Crystal & Symmetry & Method & Result \\
\hline
Al4Te3Pd4Au4Se3 & P6_3/mmc, hexagonal & ML-r²SCAN & plasmonic quality factor −ε1/ε2 at 633 nm 0.05 \\
Fm-3m Al (111) with a Cmcm SrSn (010) overlayer, lattice match 2 & - & ML-r2SCAN+rVV10 & ΔΦ (SrSn relative to Al) -2.09 eV \\